# Neural-network predictions for materials that may not exist

crystal & symmetry & theory & direct absorption onset at α = 1 μm⁻¹ [eV] \\
\hline
KCoScCl6 & C2 & ML-r2SCAN+U+rVV10 shifted to the HSE06 gap & 4.56 \\